Surrogate-model predictions

Compound & Method & Remark & Work of separation [J/m²] \\
\hline
Li(110) on Nb$_{2}$O$_{5}$(100) & ML-predicted r2SCAN+rVV10 & this method failed a lab check: a work of adhesion's change between two substrates & 2.26 \\